The numbers that follow are not calculations or measurements: all are machine-learned estimates of what the specified method would give. Some random noise has been added.

The ML-HSE06 functional places the pair dissociation energy (energy needed to split the neutral pair into isolated neutral defects) for the N_i defect in the first coordination shell of Bi at a site normally held by Ge in germanium at about 0.68 eV.
We report the ML-HSE06 binding energy (neutral pair relative to its separate neutral parts, positive if bound) for the 1NN complex of H at an interstitial site with Al on the Ge sublattice in SiGe as 1.9 eV.
The value we adopt for the ML-HSE06 cumulative binding energy of a vacancy with two Ge and two B on neighbouring lattice sites in silicon (remark: all defects neutral) is 2.35 eV.
For an interstitial F atom immediately neighbouring an extra Na atom between lattice sites in silicon, the ML-HSE06 pair binding energy (energy of the isolated neutral defects minus that of the neutral pair) is 0.7 eV.
This section concerns a single C atom replacing Si paired with the B_i defect at nearest-neighbour distance in SiGe, ordered as zinc blende (the real alloy is random), whose neutral-pair binding energy in ML-HSE06 is 2.5 eV.
If ML-HSE06 is used for one B atom in an interstitial position trapped by a cluster of one Al substituted next to a vacancy in Ge (remark: all defects neutral), the resulting incremental interstitial binding energy is 5.4 eV.
If ML-HSE06 is used for a cluster of one Zn substituted next to a vacancy in Ge (Fd-3m) after capturing C at an interstitial site, the resulting sequential binding energy (energy with which the preformed neutral cluster holds one further neutral interstitial) is about 4.3 eV.
For a system consisting of SiGe with one Ga atom in place of a host Ge atom sitting right next to the Sr-on-Si substitution (remark: all defects neutral), the ML-HSE06 pairwise binding energy is 1.0 eV.
